Surrogate-model predictions

Within ML-HSE06 hybrid DFT, I replacing Ge neighboring Bi replacing Ge in zinc-blende Si0.5Ge0.5 (ordered mixed crystal) (remark: shallow levels aren't counted) is found to have a transition level below conduction band (+3/+2) of 0.94 eV. Within estimated HSE06 hybrid DFT, a native O interstitial neighboring N replacing O in alpha-quartz SiO2 (remark: shallow levels aren't counted) is found to have a transition level below conduction band (-1/-3) of 1.68 eV.